compound; symmetry; system; functional; remark; result
Ba3Zn3In2; #63; -; ML-DFT-r2SCAN; -; G 12.6 GPa
C12H12Ho2N2O16(10-2) surface; #2; from the bulk band edges; ML-DFT-r2SCAN; 4f levels left out; IP 6.94 eV